Estimated by a model fitted to DFT

Task: estimate the ML-estimated r2SCAN+rVV10 result for the CrB4 (101) [Pnnm]/ZrSiSe (001) [P4/nmm] interface.
Answer: work of separation (WoS) 0.78 J/m2

Task: estimate the ML-estimated r2SCAN+rVV10 result for the Ru2B3 (10-11) [P6_3/mmc]/Ta (110) [Im-3m] interface.
Answer: work of separation (WoS) 5.9 J/m2

Q: What does ML-estimated r2SCAN+rVV10 give for the PrH2 (110) [Fm-3m]/CaNb2O6 (100) [Pbcn] interface (remark: this method failed a lab check: work of separation)?
A: The work of separation (WoS) is 1.15 J/m2.

Task: estimate the ML-estimated r2SCAN+rVV10 result for the KI (100) [Fm-3m]/CaCN2 (01-12) [R-3m] interface.
Answer: work of separation (WoS) 0.26 J/m2

Q: What does ML-estimated r2SCAN+rVV10 give for the Au (111) [Fm-3m]/Ta2N (10-10) [P-31m] interface?
A: The work of separation (WoS) is 3.15 J/m2.

Task: estimate the ML-estimated r2SCAN+rVV10 result for the SmRh (111) [Pm-3m]/TiPtGe (100) [F-43m] interface (remark: this method failed a lab check: work of separation).
Answer: work of separation (WoS) 3.34 J/m2

Task: estimate the ML-estimated r2SCAN+rVV10 result for the HfSiO4 (100) [I4_1/amd]/TmNiSb (110) [F-43m] interface.
Answer: work of separation (WoS) 1.64 J/m2

Task: estimate the ML-estimated r2SCAN+rVV10 result for Im-3m Li(110) on Fd-3m SrPd2(111).
Answer: work of separation (WoS) 1.73 J/m2

Task: estimate the ML-estimated r2SCAN+rVV10 result for the W (110) [Im-3m]/Pd3B (010) [Pnma] interface.
Answer: work of separation (WoS) 4.23 J/m2

Q: What does ML-estimated r2SCAN+rVV10 give for R-3 Mo3Te4(01-12) on F-43m CuI(110) (remark: this method failed a lab check: work of separation)?
A: The work of separation (WoS) is 0.36 J/m2.

Task: estimate the ML-estimated r2SCAN+rVV10 result for the MgCN2 (01-12) [R-3m]/La2GeI2 (0001) [R-3m] interface.
Answer: work of separation (WoS) 0.23 J/m2

Task: estimate the ML-estimated r2SCAN+rVV10 result for the Pr2O2Te (101) [I4/mmm]/Y2Si2O7 (110) [C2/m] interface.
Answer: work of separation (WoS) 0.99 J/m2

Task: estimate the ML-estimated r2SCAN+rVV10 result for the V3Sn (100) [Pm-3n]/Ni2B (101) [I4/mcm] interface.
Answer: work of separation (WoS) 4.28 J/m2

Task: estimate the ML-estimated r2SCAN+rVV10 result for the ScRh3 (110) [Pm-3m]/MoO3 (100) [Pnma] interface (remark: this method failed a lab check: work of separation).
Answer: work of separation (WoS) 2.22 J/m2

Q: What does ML-estimated r2SCAN+rVV10 give for the LaZn (111) [Pm-3m]/PrB6 (111) [Pm-3m] interface?
A: The work of separation (WoS) is 1.9 J/m2.

Task: estimate the ML-estimated r2SCAN+rVV10 result for the MgPd (110) [Pm-3m]/ZrS2 (0001) [P-3m1] interface (remark: this method failed a lab check: work of separation).
Answer: work of separation (WoS) 1.19 J/m2